Throughout this document, values are a machine-learned model's estimates of what the named functional would produce, not calculations or measurements. Some random noise has been added.

Applied to a single H interstitial sitting between the Ca film and the Ge(001) surface (remark: an idealized interface), surrogate r²SCAN gives the best-site segregation energy as about -1.1 eV.
The surrogate r²SCAN value of the best-site segregation energy (interface minus semiconductor interior) for the Ti/Ge(001) interface with Mg occupying one Ge site (remark: an idealized interface) is -1.99 eV.
Entry for the rhenium–hydrogen complex (Re_Zr–H_i) in zircon-type ZrSiO4: surrogate HSE06 Eb (> 0 is attractive) for neutral defects = 3.8 eV.
With surrogate r²SCAN, the interface segregation energy (referenced to the dopant inside the semiconductor, negative if the best interface site attracts it) for an interface between Cr and SiGe(001) containing the Ni interstitial (remark: an idealized interface) is -1.74 eV.
We report the surrogate HSE06 binding energy (neutral pair from neutral constituents, positive if bound) for substitutional Mn adjacent to substitutional Fe in diamond-cubic Ge (Fd-3m, no. 227) as 1.7 eV.
Evaluating the relaxed work of separation for W(110) on MoSi2(101) with a sheet density of 5.6e14 O atoms per cm² where the two meet (remark: not checked against measurements) with surrogate r²SCAN gives 2.2 J/m^2.
Within surrogate HSE06, the binding energy for neutral defects (positive means attraction) for Cd_{Si}-Ptᵢ in diamond cubic Si (Fd3̄m, no. 227) comes to 2.4 eV.
The surrogate r²SCAN value of the best-site segregation energy for a single Ni interstitial at the boundary between Ge(001) and a film of Nb (remark: an idealized interface) is -1.49 eV.
Result for the Sc(0001)/W2C(111) stack with 11.5 Cr atoms per square nanometre between the layers (remark: this method has passed no lab check, and failed one on pairs that react), surrogate r2SCAN+rVV10 level, work of separation (relaxed separated slabs minus the joined interface, per unit area, with the impurity on its preferred side): 4.1 J/m^2.
The table lists the surrogate HSE06 binding energy of the complex (neutral defects, > 0 is attractive) for aluminum on the boron site paired with an interstitial iron atom in h-BN (#194) as 1.8 eV.
According to surrogate HSE06, the binding energy (positive if they attract) (between neutral defects) for a substitutional Se dopant neighboring interstitial Al in diamond-cubic Ge equals 2.0 eV.
Modelling Sr on Ce's site next to interstitial Hf in ceria (CeO2) (Fm-3m) with surrogate HSE06, one finds that the E_bind for neutral defects (positive = bound) is about 3.56 eV.
Surrogate r2SCAN+rVV10 predicts the work of adhesion (energy per area to part the interface into relaxed surfaces, leaving the impurity where the energy is lower) for an interface holding Zr impurities at 1.1e15 cm⁻² between Au(001) and W2B(101) (remark: this method has passed no lab check, and failed one on pairs that react) to be 4.4 J/m^2.
For the vacancy-dopant cluster SB3V in α-germanium, the surrogate HSE06 cluster binding energy (isolated neutral vacancy and dopants minus the neutral cluster) is 2.63 eV.
Here the bulk-to-interface segregation energy for an interstitial N atom at the interface of Bi (arsenic type) on Si(111) (remark: an idealized interface) is given by surrogate r²SCAN as about -0.4 eV.
Q: What is the surrogate r²SCAN work of adhesion (energy per area to part the interface into relaxed surfaces, leaving the impurity where the energy is lower) for the Ni(111)/BaF2(111) interface after the addition of 12.2 atoms/nm² of N (remark: not checked against measurements)? A: 0.01 J/m^2.
If you need the relaxed separation work (lower of the values for leaving the impurity on the film or on the substrate) for Cu(111) on N-terminated tungsten carbide-type TaN(10-12) with 9.7e14 C atoms per square centimetre between them (remark: not checked against measurements), surrogate r²SCAN gives 1.23 J/m^2.
What does surrogate r²SCAN give for the bulk-to-interface transfer energy (dopant energy at the best interface site minus that in the semiconductor) of substitutional In on the Ge site at an interface site in the Mo3Ge/Ge(111) stack (remark: an idealized interface)? -0.7 eV.
